These calculated values have been blurred a little, so none is exact.

The table lists the approximate HSE06 hybrid DFT binding energy of the complex (neutral defects, positive means attraction) for the magnesium-vacancy pair (Mg_B–v_B) in c-boron nitride (remark: Mg_B–v_B(0) can rearrange into a lower defect; Mg_B–v_B can rearrange into a lower defect) as 1.18 eV.
Modelling the strontium-yttrium pair (Sr_Hf–Y_Hf) in ferroelectric orthorhombic hafnium(IV) oxide with approximate HSE06 hybrid DFT, one finds that the binding energy of the complex (neutral defects, positive means attraction) is -0.10 eV.
Within the approximate HSE06 hybrid DFT approximation, the binding energy of the complex (neutral defects, positive means attraction) for the boron-fluorine pair (B_Ga–F_N) in wurtzite gallium mononitride (P6_3mc, no. 186) takes the value about 1.3 eV.
Modelling the carbon-magnesium pair (C_O–Mg_Si) in α-quartz silicon(IV) oxide (P3_221, no. 154) (remark: the host may rearrange around Mg_Si(0)) with approximate HSE06 hybrid DFT, one finds that the binding energy of the complex (neutral defects, positive means attraction) is about 5.69 eV.
When the lanthanum-vacancy pair (La_Ca–v_Ca) in fluorite calcium difluoride (remark: the host may rearrange around v_Ca(0)) is treated with approximate HSE06 hybrid DFT, the binding energy of the complex (neutral defects, positive means attraction) is about 7.7 eV.
Within the approximate HSE06 hybrid DFT approximation, the binding energy of the complex (neutral defects, positive means attraction) for the nitrogen-hydrogen pair (N_O–H_i) in zircon-type hafnium(IV) silicate takes the value about 5.5 eV.
As for In on Si's site next to interstitial Si in diamond cubic Si (Fd-3m), the binding energy of the complex (neutral defects, positive means attraction) with approximate HSE06 hybrid DFT comes out at 1.59 eV.
Turning to the yttrium-zinc pair (Y_Al–Zn_Al) in alpha-aluminum(III) oxide (R-3c, no. 167), the approximate HSE06 hybrid DFT binding energy of the complex (neutral defects, positive means attraction) amounts to about 0.47 eV.
For the fluorine-oxygen pair (F_O–O_i) in α-aluminum(III) oxide (R-3c, no. 167) (remark: F_O–O_i(0) has rearranged away from the named sites), the binding energy of the complex (neutral defects, positive means attraction) expected from approximate HSE06 hybrid DFT is about 5.51 eV.
Note on the aluminum-aluminum pair (Al_Mg–Al_Mg) in B1 magnesium monoxide: binding energy of the complex (neutral defects, positive means attraction) with approximate HSE06 hybrid DFT is about -0.06 eV.
